Please note that all values here are machine-learned estimates of the indicated method's results, not actual calculations or measurements. Some random noise has been added.

For reference, the ML-predicted r2SCAN+rVV10 work of separation after relaxation for an interface holding a sheet density of 1.2e15 B atoms per cm² between strontium(111) and tantalum hemicarbide (01-11) (remark: this method has passed no lab check, and failed one on pairs that react) is 2.7 J/m^2.
Our ML-predicted HSE estimate of the binding energy Eb (neutral pair from neutral constituents, energy released on pairing) for the F-O pair (F_i–O_As) in zinc-blende boron arsenide is about 4.27 eV.
The complex binding energy (energy released on pairing) for neutral pair from neutral constituents for a vacancy of O next to interstitial Co in alpha-SnO (P4/nmm), according to ML-predicted HSE, is 0.78 eV.
The relaxed interfacial work of separation for an interface holding 0.40 ML of S between silver(001) and vanadium carbide (001) (remark: not checked against measurements), according to ML-predicted r²SCAN, is 0.5 J/m^2.
Here the relaxed separation work for CuPd(110) on tungsten trioxide (010) with 3/4 ML of Al trapped beneath the film (remark: not checked against measurements) is given by ML-predicted r²SCAN as about 1.5 J/m^2.
Checked the ML-predicted r²SCAN solute segregation energy (energy with the dopant at its preferred interface site less that with it in the semiconductor) for an extra S atom between lattice sites at the TaNi2 (relaxed from COD 1522278)/SiGe(100) interface (remark: an idealized interface) and got -1.54 eV.
As for Cl on O's site next to interstitial Ru in cubic Sc2O3 (Ia-3), the complex binding energy (neutral defects, energy cost of separating the pair) with ML-predicted HSE comes out at about -0.6 eV.
Modelling Zr-ended zirconium diboride (0001) coated with CuAu(101), with 9.0 atoms/nm² of N at the boundary (remark: not checked against measurements) with ML-predicted r²SCAN, one finds that the relaxed work of separation (cost per unit area of detaching the film, with the impurity on the more favourable face) is about 1.5 J/m^2.
For nickel(111) on β-gallia-structured alumina(100) with C impurities at 1.2e15 cm⁻² trapped beneath the film (remark: not checked against measurements), the ML-predicted r²SCAN work of separation (relaxed separated slabs minus the joined interface, per unit area, with the impurity on its preferred side) is 0.07 J/m^2.
Estimated neutral-interstitial binding energy for a vacancy with four Ga on neighbouring lattice sites in diamond cubic Si (Fd-3m) after capturing the Hf interstitial (ML-predicted HSE): about 2.4 eV.
The ML-predicted r²SCAN value of the segregation energy (negative when the best interface site is more stable than a site inside the semiconductor) for the Ti2Ga3/silicon(111) heterointerface hosting interstitial Ni (remark: an idealized interface) is -1.1 eV.
